Estimates, from a fitted model

Columns: ML-estimated ε_0; ML-estimated enthalpy of formation [eV/atom]; ML-estimated band gap [electron volts]; ML-estimated highest phonon frequency ω_max [cm⁻¹]
Mg0.16Ga1.84O3, 11.4, -2.3, 5.11, 770
RbNdTa<sub>2</sub>S<sub>7</sub>, 26.9, -1.5, 1.38, 440
CeAs<sub>2</sub>H<sub>2</sub>O<sub>8</sub>, 7.9, -1.9, 3.34, 1800
Ba2Ca3Al10O20, 10.8, -3.5, 6.66, 930
Ba2SnIrO6, 17.2, -2.2, 0.85, 710
Ba<sub>2</sub>EuVO<sub>6</sub>, 20.1, -3.2, 3.16, 810
Tl<sub>2</sub>MnS<sub>2</sub>, 24.7, -0.59, 1.48, 290
Mg<sub>0.7</sub>Be<sub>0.3</sub>O, 9.5, -3.1, 8.00, 760
Rb3Zr2Fe2Br3Cl12, 6.8, -1.8, 2.68, 330
CaErFeCuO5, 20.8, -2.5, 1.52, 670
AgIr(SeO<sub>4</sub>)<sub>2</sub>, 8.1, -0.73, 2.26, 920
Ba<sub>1.92</sub>Nd<sub>0.04</sub>Ce<sub>0.04</sub>MgSi<sub>0.6</sub>Ge<sub>1.4</sub>Se<sub>7</sub> [P-42<sub>1</sub>m, No. 113], 10.2, -1.3, 2.22, 470
SmTiClSe<sub>3</sub>, 21.6, -1.7, 0.85, 310
BaSc4O7 [C2/c], 19.0, -3.8, 5.25, 710
Pr<sub>2</sub>MnCoO<sub>6</sub>, 18.1, -2.8, 1.22, 630
Zn2GeTe4, 12.9, -0.37, 0.87, 230